Neural-network predictions (not first-principles results)

ErCoPd [Pnma] was studied in ML-r²SCAN, where its elastic constant (C66) equals 44.7 GPa.

BaRa3Cu2O6 [Cm] was studied in ML-r2SCAN and HSE06, where its elastic constant (C66) equals 35.2 GPa.

GdCrO4 [I4122] was studied in ML-r2SCAN+U and HSE06, where its elastic constant (C66) equals 15.7 GPa.

SrZnGa2Sb [I-4m2] was studied in ML-r²SCAN, where its elastic constant (C66) equals 22.1 GPa.